1. Cs2KBr3 (Cc, #9): ML-r2SCAN+rVV10 estimated electronic band gap 4.85 eV